Estimates for ideal, clean interfaces

formula & functional & remark & work of separation [J/m²] \\
\hline
R$\bar{3}$m LiPb(10$\bar{1}$1)/I4/mmm La$_{2}$O$_{2}$Te(103) interface & ML-estimated r2SCAN+rVV10 & this method failed a lab check: work of separation & 0.86 \\